Machine-learning estimates, not calculations

We ran surrogate HSE06 on the first-neighbour pair formed by F at an interstitial site and Sc substituting for Hf in ferroelectric orthorhombic HfO2 and found that its binding energy for E_F pinned at the conduction band's bottom is 0.03 eV.